Estimated by a model fitted to DFT

## Be(0001) deposited on Ta<sub>3</sub>N<sub>5</sub>(110)
ML-estimated r2SCAN+rVV10 results
remark: this method failed its lab check
work of interfacial separation per unit area: 1.56 J m⁻²

## rhombohedral AlF<sub>3</sub>(10-14)/tetragonal AgLaOS(102) interface
ML-estimated r2SCAN+rVV10 results
interface separation energy: 1.01 J m⁻²

## cubic YMg(110)/cubic RuGe(110) interface
ML-estimated r2SCAN+rVV10 results
remark: this method failed a lab check: work of separation
interface separation energy: 2.91 J m⁻²

## Bi(0001) on NbN(110) (rock salt structure)
ML-estimated r2SCAN+rVV10 results
remark: this method has passed no lab check, and failed one on pairs that react
work of interfacial separation per unit area: 1.3 J m⁻²

## Pbcn V2C(010) on Pm-3m ThRh3(111)
ML-estimated r2SCAN+rVV10 results
interface separation energy: 4.33 J m⁻²

## cubic CoAl(110)/tetragonal YB<sub>4</sub>(100) interface
ML-estimated r2SCAN+rVV10 results
interface separation energy: 2.59 J m⁻²

## cubic Sr<sub>3</sub>SnO(100)/hexagonal YGa<sub>2</sub>(0001) interface
ML-estimated r2SCAN+rVV10 results
interface separation energy: 1.76 J m⁻²

## cubic Cu<sub>15</sub>Si<sub>4</sub>(100)/rhombohedral LiPb(10-11) interface
ML-estimated r2SCAN+rVV10 results
interface separation energy: 1.82 J m⁻²

## Pnma Co2Si(101) on P4/mmm TiAl(101)
ML-estimated r2SCAN+rVV10 results
interface separation energy: 4.51 J m⁻²

## tetragonal AgGaSe<sub>2</sub>(101)/cubic InAs(110) interface
ML-estimated r2SCAN+rVV10 results
interface separation energy: 0.6 J m⁻²

## monoclinic CuAl(10-1)/cubic YSe(100) interface
ML-estimated r2SCAN+rVV10 results
interface separation energy: 1.62 J m⁻²

## Fm-3m LaTe(100) on Fm-3m Rh(111)
ML-estimated r2SCAN+rVV10 results
interface separation energy: 2.65 J m⁻²

## hexagonal ZrB<sub>2</sub>(10-11)/rhombohedral AgScO<sub>2</sub>(01-12) interface
ML-estimated r2SCAN+rVV10 results
remark: this method failed a lab check: work of separation
interface separation energy: 2.04 J m⁻²

## tetragonal SrGa<sub>4</sub>(101)/tetragonal TaO<sub>2</sub>(110) interface
ML-estimated r2SCAN+rVV10 results
interface separation energy: 1.25 J m⁻²

## hexagonal Zr(0001)/SiC(111)A [F-43m] interface
ML-estimated r2SCAN+rVV10 results
remark: this method failed a lab check: work of separation
interface separation energy: 5.26 J m⁻²

## Ni(111) deposited on HfGeO<sub>4</sub>(112)
ML-estimated r2SCAN+rVV10 results
remark: this method failed a lab check: a work of adhesion's change between two substrates
work of interfacial separation per unit area: 2.01 J m⁻²

## monoclinic NbTe<sub>2</sub>(20-1)/rhombohedral Bi<sub>2</sub>GeTe<sub>4</sub>(0001) interface
ML-estimated r2SCAN+rVV10 results
remark: this method failed a lab check: work of separation
interface separation energy: 0.27 J m⁻²

## P213 CoSi(110) on Im-3m Cr(100)
ML-estimated r2SCAN+rVV10 results
interface separation energy: 3.73 J m⁻²

## cubic LaMg(100)/tetragonal LaOF(100) interface
ML-estimated r2SCAN+rVV10 results
remark: this method failed a lab check: work of separation
interface separation energy: 1.33 J m⁻²

## I-42d CuAlSe2(110) on Pm-3m PbTiO3(110)
ML-estimated r2SCAN+rVV10 results
interface separation energy: 1.63 J m⁻²

## cubic Al(111)/cubic Fe<sub>3</sub>Si(100) interface
ML-estimated r2SCAN+rVV10 results
interface separation energy: 3.64 J m⁻²

## P63/mmc NbSe2(0001) on I4/mmm Gd2BiO2(101)
ML-estimated r2SCAN+rVV10 results
interface separation energy: 1.11 J m⁻²

## Im-3m Fe(110) on Fm-3m Pt(100)
ML-estimated r2SCAN+rVV10 results
interface separation energy: 5.28 J m⁻²

## hexagonal WC(10-11)/orthorhombic Ba<sub>3</sub>GeO(010) interface
ML-estimated r2SCAN+rVV10 results
remark: this method failed a lab check: work of separation
interface separation energy: 1.44 J m⁻²